Machine-learning estimates, not calculations

Fm-3m copper(111) on P6_3/mmc sodium phosphide (10-10)
functional: ML-r2SCAN+rVV10
remark: this method failed a lab check: work of separation
work of separation: 0.93 J/m²